InxGa1−xAs (x = 0.8125)/InxGa1−xP (x = 0.375) heterostructure, pseudomorphic on GaAs(001); ML-HSE06+SOC (remark: this method failed a lab check); electron barrier from the first layer into the second 0.8 eV
In0.125Al0.875As0.0625Sb0.9375/HgxZn1−xTe (x = 0.25) heterostructure, pseudomorphic on GaSb(110); ML-HSE06+SOC (remark: this method failed a lab check); electron barrier from the first layer into the second -0.3 eV
In0.6875Ga0.3125As0.1875P0.8125/GaSb heterostructure, pseudomorphic on In0.9375Ga0.0625As(001); ML-HSE06+SOC (remark: this method failed a lab check); electron barrier from the first layer into the second 0.6 eV
MgSe1−xTex (x = 0.8125)/CdS1−xTex (x = 0.8125) heterostructure, pseudomorphic on CdTe(001); ML-HSE06+SOC (remark: this method failed a lab check); electron barrier from the first layer into the second -1.1 eV
InxGa1−xAs (x = 0.25)/AlP1−xSbx (x = 0.5625) heterostructure, pseudomorphic on InP(001); ML-HSE06+SOC (remark: this method failed a lab check); electron barrier from the first layer into the second 0.6 eV
CdS1−xTex (x = 0.25)/GaSb heterostructure, pseudomorphic on InP(001); ML-HSE06+SOC (remark: this method failed a lab check); electron barrier from the first layer into the second 0.8 eV
AlSb/InP on GaSb(001); ML-HSE06+SOC (remark: this method failed a lab check); electron barrier from the first layer into the second -1.0 eV
GaAs1−xPx (x = 0.4375)/GaP heterostructure, pseudomorphic on GaAs(001); ML-HSE06+SOC (remark: this method failed a lab check); electron barrier from the first layer into the second -0.2 eV
Ge/AlP1−xSbx (x = 0.375) heterostructure, pseudomorphic on GaSb(001); ML-HSE06+SOC (remark: this method failed a lab check); electron barrier from the first layer into the second 0.5 eV
InAs1−xPx (x = 0.5625)/In0.6875Al0.1875Ga0.125As0.75Sb0.25 heterostructure, pseudomorphic on In0.125Ga0.875As(001); ML-HSE06+SOC (remark: this method failed a lab check); electron barrier from the first layer into the second 0.1 eV
CdxMg1−xSe (x = 0.9375)/InAs heterostructure, pseudomorphic on CdS0.6875Te0.3125(001); ML-HSE06+SOC (remark: this method failed a lab check); electron barrier from the first layer into the second -0.3 eV
GaAs/InxAl1−xP (x = 0.25) heterostructure, pseudomorphic on Si0.15625Ge0.84375(001); ML-HSE06+SOC (remark: this method failed a lab check); electron barrier from the first layer into the second -0.1 eV